# Predictions of a model fitted to DFT for possibly hypothetical materials

Calculations on the β-Al1.25In0.25Ga0.5O3/β-(Al0.625Ga0.375)2O3 interface on a (−201) β-AlIn0.25Ga0.75O3 substrate with an ML model of a dielectric-dependent hybrid with spin–orbit coupling (remark: this method failed a lab check) yield a hole barrier from β-Al1.25In0.25Ga0.5O3 into β-Al1.25Ga0.75O3 of 0.2 eV. Calculations on the BaGeO3/LaScO3 interface on a (001) NdGaO3 substrate with an ML model of a dielectric-dependent hybrid with spin–orbit coupling (remark: this method failed a lab check) yield a hole barrier from BaGeO3 into LaScO3 of -0.1 eV. With an ML model of a dielectric-dependent hybrid with spin–orbit coupling, we obtain for the BiInO3/BaSnO3 interface on a (001) PbSnO3 substrate (remark: this method failed a lab check) a hole barrier from BiInO3 into BaSnO3 of 1.3 eV. Calculations on the β-Al1.25In0.5Ga0.25O3/β-Al1.25In0.25Ga0.5O3 interface on a (010) β-Ga2O3 substrate with an ML model of a dielectric-dependent hybrid with spin–orbit coupling (remark: this method failed a lab check) yield a hole barrier from β-Al1.25In0.5Ga0.25O3 into β-Al1.25In0.25Ga0.5O3 of 0.0 eV. With an ML model of a dielectric-dependent hybrid with spin–orbit coupling, we obtain for the β-(Al0.25Ga0.75)2O3/β-In2O3 interface on a (010) β-In0.25Ga1.75O3 substrate (remark: this method failed a lab check) a hole barrier from β-Al0.5Ga1.5O3 into β-In2O3 of -0.1 eV. Calculations on SrSn0.25Ti0.75O3/Y0.5Bi0.5ScO3 on Y0.5Bi0.5ScO3(001) with an ML model of a dielectric-dependent hybrid with spin–orbit coupling (remark: this method failed a lab check) yield a hole barrier from SrSn0.25Ti0.75O3 into Y0.5Bi0.5ScO3 of -0.9 eV. Calculations on the NaTaO3/SrZrO3 interface on a (001) YScO3 substrate with an ML model of a dielectric-dependent hybrid with spin–orbit coupling (remark: this method failed a lab check) yield a hole barrier from NaTaO3 into SrZrO3 of 0.3 eV. Calculations on KNbO3/BaSn0.25Ti0.75O3 on NdScO3(001) with an ML model of a dielectric-dependent hybrid with spin–orbit coupling (remark: this method failed a lab check) yield a hole barrier from KNbO3 into BaSn0.25Ti0.75O3 of 0.2 eV. Calculations on the Ca0.5Pb0.5ZrO3/Ba0.5Pb0.5HfO3 interface on a (001) SrTiO3 substrate with an ML model of a dielectric-dependent hybrid with spin–orbit coupling (remark: this method failed a lab check) yield a hole barrier from Ca0.5Pb0.5ZrO3 into Ba0.5Pb0.5HfO3 of 0.6 eV. Calculations on the Ca0.5Pb0.5TiO3/LaScO3 interface on a (001) BaSn0.25Ti0.75O3 substrate with an ML model of a dielectric-dependent hybrid with spin–orbit coupling (remark: this method failed a lab check) yield a hole barrier from Ca0.5Pb0.5TiO3 into LaScO3 of 1.2 eV. Calculations on the PbTiO3/Ba0.5Sr0.5ZrO3 interface on a (001) LaAlO3 substrate with an ML model of a dielectric-dependent hybrid with spin–orbit coupling (remark: this method failed a lab check) yield a hole barrier from PbTiO3 into Ba0.5Sr0.5ZrO3 of 1.5 eV. Calculations on the β-(Al0.75Ga0.25)2O3/β-AlGaO3 interface on a (010) β-Ga2O3 substrate with an ML model of a dielectric-dependent hybrid with spin–orbit coupling (remark: this method failed a lab check) yield a hole barrier from β-Al1.5Ga0.5O3 into β-AlGaO3 of -0.1 eV. With an ML model of a dielectric-dependent hybrid with spin–orbit coupling, we obtain for Ba0.5Pb0.5ZrO3/BaHf0.75Sn0.25O3 on La0.5Bi0.5LuO3(001) (remark: this method failed a lab check) a hole barrier from Ba0.5Pb0.5ZrO3 into BaHf0.75Sn0.25O3 of 0.9 eV. With an ML model of a dielectric-dependent hybrid with spin–orbit coupling, we obtain for the KTaO3/PbTi0.25Ge0.75O3 interface on a (001) BaTiO3 substrate (remark: this method failed a lab check) a hole barrier from KTaO3 into PbTi0.25Ge0.75O3 of -1.0 eV. Calculations on La0.5Bi0.5Al0.25Sc0.75O3/Ba0.5Sr0.5GeO3 on PbSn0.75Ti0.25O3(001) with an ML model of a dielectric-dependent hybrid with spin–orbit coupling (remark: this method failed a lab check) yield a hole barrier from La0.5Bi0.5Al0.25Sc0.75O3 into Ba0.5Sr0.5GeO3 of 0.6 eV. Calculations on the Ba0.5Ca0.5Hf0.25Ti0.75O3/PbZr0.5Hf0.5O3 interface on a (001) PbHfO3 substrate with an ML model of a dielectric-dependent hybrid with spin–orbit coupling (remark: this method failed a lab check) yield a hole barrier from Ba0.5Ca0.5Hf0.25Ti0.75O3 into PbZr0.5Hf0.5O3 of -0.7 eV. Calculations on BaHf0.25Sn0.75O3/BaSnO3 on BaZr0.5Ti0.5O3(001) with an ML model of a dielectric-dependent hybrid with spin–orbit coupling (remark: this method failed a lab check) yield a hole barrier from BaHf0.25Sn0.75O3 into BaSnO3 of 0.0 eV. Calculations on SrZrO3/Ba0.5Sr0.5TiO3 on Ba0.5Pb0.5TiO3(001) with an ML model of a dielectric-dependent hybrid with spin–orbit coupling (remark: this method failed a lab check) yield a hole barrier from SrZrO3 into Ba0.5Sr0.5TiO3 of -0.8 eV. With an ML model of a dielectric-dependent hybrid with spin–orbit coupling, we obtain for LaGa0.5Y0.5O3/PbHfO3 on PbHfO3(001) (remark: this method failed a lab check) a hole barrier from LaGa0.5Y0.5O3 into PbHfO3 of -0.9 eV. With an ML model of a dielectric-dependent hybrid with spin–orbit coupling, we obtain for the LaGaO3/NaNbO3 interface on a (001) NdScO3 substrate (remark: this method failed a lab check) a hole barrier from LaGaO3 into NaNbO3 of -0.2 eV. Calculations on the K0.5Na0.5Nb0.75Sb0.25O3/KNb0.5Sb0.5O3 interface on a (001) PrScO3 substrate with an ML model of a dielectric-dependent hybrid with spin–orbit coupling (remark: this method failed a lab check) yield a hole barrier from K0.5Na0.5Nb0.75Sb0.25O3 into KNb0.5Sb0.5O3 of 0.2 eV. With an ML model of a dielectric-dependent hybrid with spin–orbit coupling, we obtain for β-Al0.75In0.5Ga0.75O3/β-Al1.5Ga0.5O3 on β-Al0.25Ga1.75O3(010) (remark: this method failed a lab check) a hole barrier from β-Al0.75In0.5Ga0.75O3 into β-Al1.5Ga0.5O3 of 0.2 eV. With an ML model of a dielectric-dependent hybrid with spin–orbit coupling, we obtain for LaScO3/NaSbO3 on SrTiO3(001) (remark: this method failed a lab check) a hole barrier from LaScO3 into NaSbO3 of 0.8 eV. With an ML model of a dielectric-dependent hybrid with spin–orbit coupling, we obtain for the K0.5Na0.5TaO3/BiScO3 interface on a (001) SrTiO3 substrate (remark: this method failed a lab check) a hole barrier from K0.5Na0.5TaO3 into BiScO3 of -1.1 eV.